Predictions of a model fitted to DFT for real and hypothetical materials (not simulated directly):

ML-G0W0 with spin-orbit coupling run on Cd7Ga6SeS14 (space group C2/c) finished: predicted bandgap energy = 2.5 eV
ML-HSE06 with spin–orbit coupling run on In0.1875Al0.25Ga0.5625As/Al0.5625Ga0.4375As0.125P0.875, pseudomorphic on GaAs(110) (remark: this method failed a lab check) finished: band offset CBM(Al0.5625Ga0.4375As0.125P0.875) − CBM(In0.1875Al0.25Ga0.5625As) = 0.0 eV
ML-r2SCAN meta-GGA run on La4MgZnSi8Ni6 (space group P-4m2) finished: K_0 = 117 GPa
ML-r2SCAN+rVV10 run on Ba4Pd2ThTe8 (space group P21) finished: formation energy = -1.5 eV/atom
ML-r2SCAN meta-GGA run on Re-doped Al at 500 K finished: ΔG_seg (bulk → GB) = -0.3 eV
ML-r2SCAN meta-GGA run on FeCo2Cl6O24 (space group P63/m), temperature: 300 K finished: isotopically pure lattice thermal conductivity = 1.2 W/m·K
ML-G0W0 with spin-orbit coupling run on Rb7Sr3SiAs3S16 (space group P21/m) finished: predicted bandgap energy = 3.9 eV
ML-HSE06 hybrid DFT run on KNaLaTaO5 (space group P4/nmm) finished: high-frequency dielectric constant ε_∞ = 3.2